Surrogate-model predictions for real and hypothetical materials.

We ran ML-r2SCAN+rVV10 on Sr5Nb3GeSbO16 (P3) and found that its hole mass is 2.05 m_0.

We ran ML-r2SCAN+U on MnO₆TaZn₂ (P1) and found that its hole mass is 2.54 m_0.

When GaO₃V (Pnma) is calculated with ML-r2SCAN+U, the hole mass is 4.8 m_0.

We ran ML-r2SCAN+rVV10 on CaMgS₂ (P2₁/c) and found that its hole mass is 1.04 m_0.

When CaLi₂Mo₆Se₈ (P1̄) is calculated with ML-r2SCAN, the hole mass is 2.25 m_0.

When BiClF₆S₂ (P2/c) is calculated with ML-r2SCAN+rVV10, the hole mass is 7.2 m_0.

We ran ML-r2SCAN+U on CoCs₃F₅ (I4/mcm) and found that its hole mass is 21.5 m_0.

When K₅PaS₅ (C2/m) is calculated with ML-r2SCAN+rVV10, the hole mass is 5.5 m_0.

When HLaO₁₂P₄ (P1̄) is calculated with ML-r2SCAN, the hole mass is 19.1 m_0.

We ran ML-r2SCAN on BrNa₆O₅P (F4̄3m) and found that its hole mass is 29.5 m_0.

We ran ML-r2SCAN+rVV10 on MgTe₄Y₂ (Pnma) and found that its hole mass is 0.62 m_0.

We ran ML-r2SCAN+rVV10 on Cr₂Cs₂MnS₆ (C2/m) and found that its hole mass is 2.34 m_0.